Estimates for ideal, clean interfaces

compound  theory  work of separation [J/m²]
Pm-3m TaIr3(100) on Fd-3m LuRh2(111)  estimated r2SCAN+rVV10  5.3